Q: What does ML-r2SCAN give for a SnO2(010) slab (Pbca) (from the bulk band edges)?
A: The E_vac − E_CBM is 5.9 eV.

Q: What does ML-r2SCAN give for an AgYO2(010) slab (Pna21) (from the bulk band edges)?
A: The E_vac − E_CBM is 3.5 eV.